# Properties predicted by machine learning (not calculations)

Compound & Theory & Remark & Unrelaxed work of separation [J/m²] \\
\hline
crystalline PdW/a-ZrO$_{2}$ & ML-r²SCAN & a learned potential made the glass & 2.6 \\
crystalline NbZr/a-ZrO$_{2}$ & ML-r²SCAN & a learned potential made the glass & 4.0 \\